KYCdTe<sub>3</sub> (R32) by ML-r²SCAN+rVV10 => shear modulus 13.5 GPa